Surrogate-model predictions for materials that may not exist (not first-principles results)

According to ML-r2SCAN, Au2CuBe4Ga3 (P-4m2) has a reflectance at 450 nm of 57.7 %.